Estimated by a model fitted to DFT

* hexagonal Ti2GaC(0001)/trigonal MgCl2(0001): surrogate r²SCAN+rVV10 (remark: this method failed a lab check: work of separation) work of separation per unit area 0.44 J/m^2
* cubic Ar(110)/cubic Na2Te(110): surrogate r²SCAN+rVV10 work of separation per unit area 0.1 J/m^2
* cubic Nb3Sn(100)/hexagonal Hf(0001): surrogate r²SCAN+rVV10 work of separation per unit area 3.93 J/m^2
* trigonal NiTe2(0001)/tetragonal V3S(110): surrogate r²SCAN+rVV10 work of separation per unit area 1.72 J/m^2